Surrogate-model predictions

Formula  Method  Remark  Interfacial work of separation [J/m²]
In(110) [I4/mmm] on a TaSb2(10-1) [C2/m] substrate  ML-estimated r2SCAN+rVV10  -  1.25
Fd-3m LaRu2(110) on Cmcm ZrSi(010)  ML-estimated r2SCAN+rVV10  -  3.5
Pt(001) on Ga2O3(11−20) (corundum structure)  ML-estimated r2SCAN+rVV10  this method failed a lab check: a work of adhesion's change between two substrates  1.42
NbAs2(001) [C2/m] on a Ti2N(110) [P4_2/mnm] substrate  ML-estimated r2SCAN+rVV10  -  4.46